Estimated by a model fitted to DFT

Q: What does surrogate HSE06 give for Na in place of one Hf atom paired with an extra, interstitial N atom in polar orthorhombic HfO2 (space group Pca21) (remark: shallow levels aren't counted)?
A: The position of the -2/-4 level above the VBM is 3.36 eV.

Task: estimate the ML-predicted HSE06 result for the Al_O-H_i pair in sapphire (Al2O3) (remark: shallow levels aren't counted).
Answer: ε(+4/+2) − E_V 3.01 eV